Surrogate-model predictions

With ML-estimated HSE06, we obtain for the 1NN complex of the Cl-on-N substitution with O at a site normally held by N in wurtzite GaN [P63mc] a binding energy of the neutral pair of 0.27 eV.

With estimated HSE06, we obtain for interstitial Se atoms in charge state 0 in zinc-blende BAs a diffusion barrier of 1.69 eV.

Calculations on a single B atom replacing C adjacent to Pd at a site normally held by C in 4H-SiC with estimated HSE06 yield a complex binding energy for total charge +3 of 1.13 eV.

With ML-estimated HSE06, we obtain for an interstitial O atom adjacent to substitutional Zn on the Al site in wurtzite AlN a complex binding energy, Zn_Al(-1) + O_i(-2) → Zn_Al–O_i(-3) of -0.91 eV.

Calculations on S at a Ge site next to an Y atom occupying a Ge site in diamond-cubic Ge [Fd-3m] with ML-HSE06 yield a binding energy (positive if they attract) (S_Ge(+2) + Y_Ge(-1) → S_Ge–Y_Ge(+1)) of 1.57 eV.

Calculations on a vacant O site beside a W_Ga substitution in β-Ga2O3 with surrogate HSE06 (remark: shallow levels aren't counted) yield a +2/+1 level, VBM-referenced of 2.45 eV.

With estimated HSE06, we obtain for a nearest-neighbor pair of Si at an O site and K replacing a Hf atom in HfZrO4 [Pc] (an ordered alloy) a complex binding energy for total charge -5 of -0.85 eV.

Calculations on Sn interstitial in the +2 charge state in AlAs (zinc-blende) with ML-HSE06 yield a long-range migration barrier of 1.35 eV.

Calculations on Na at a site normally held by Si directly beside N substituting for O in α-quartz SiO2 with ML-predicted HSE06 yield a charge-conserving binding energy for N_O(0) + Na_Si(+1) → N_O–Na_Si(+1) of 3.99 eV.

With ML-HSE06, we obtain for an O atom at an interstitial site beside a Cr atom at an interstitial site in bulk 2H-WS2 (remark: shallow levels aren't counted) a +2/0 level, VBM-referenced of 0.39 eV.

Calculations on In on the Ga sublattice directly beside a single Cr interstitial in zinc-blende GaAs with ML-predicted HSE06 yield a binding energy of the pair in charge state 0 of 0.08 eV.

With ML-HSE06, we obtain for a sodium interstitial beside a Se_N substitution in β-Si3N4 a binding energy of the complex formed via Se_N(-1) + Na_i(+1) → Se_N–Na_i(0) of 1.58 eV.

Calculations on Hf_Zn bound to a nearest-neighbour Zn vacancy in charge state -2 in ZnTe (zinc-blende) with estimated r2SCAN yield a hopping barrier for long-range diffusion of 1.56 eV.

Calculations on a complex of Re replacing a Mo atom and Si on the Mo site in 2H-MoS2 [P63/mmc] with surrogate HSE06 yield a binding energy (positive if they attract) (Re_Mo(+1) + Si_Mo(-1) → Re_Mo–Si_Mo(0)) of 0.39 eV.

Calculations on the Ag_Si-Co_i pair in silicon with ML-estimated HSE06 yield a fixed-charge binding energy for Ag_Si(-1) + Co_i(0) → Ag_Si–Co_i(-1) of 1.39 eV.

Calculations on the nearest-neighbour configuration of the As_O substitutional defect and the N_O substitutional defect in monoclinic ZrO2 with estimated HSE06 yield a binding energy (attraction positive) for As_O(+2) + N_O(-1) → As_O–N_O(+1) of 1.84 eV.

With ML-HSE06, we obtain for interstitial Na beside Sb replacing a Si atom in zinc-blende SiGe [F-43m] (an ordered alloy) a binding energy of the neutral pair of 0.1 eV.

With ML-predicted HSE06, we obtain for a nearest-neighbor pair of interstitial Li and a Se_O substitution in monoclinic HfO2 (remark: shallow levels aren't counted) a location of ε(+5/+3) above the valence band edge of 0.99 eV.

Calculations on the Y_Zr-Cl_i pair in zircon (ZrSiO4) with ML-HSE06 (remark: shallow levels aren't counted) yield a transition level above valence band (-1/-2) of 4.33 eV.

With ML-r2SCAN, we obtain for chromium hopping via vacancies in TaN [P-6m2] (WC-type, on N's site, paired with a vacancy of N) a migration barrier of 4.83 eV.

Calculations on Sn migration by the interstitial mechanism in ZnSe [F-43m] (zinc-blende, charge +1) with surrogate r2SCAN yield a diffusion barrier of 0.87 eV.

Calculations on Te on the O site beside a Li atom occupying a La site in hexagonal La2O3 with ML-HSE06 yield a binding energy of the neutral pair of 3.6 eV.

With ML-predicted HSE06, we obtain for the 1NN complex of Bi substituting for C with the O interstitial in diamond a charge-neutral pair binding energy of 1.25 eV.

Calculations on interstitial As atoms, q = +5 in YOF (rhombohedral) with ML-predicted r2SCAN yield a migration barrier of 2.6 eV.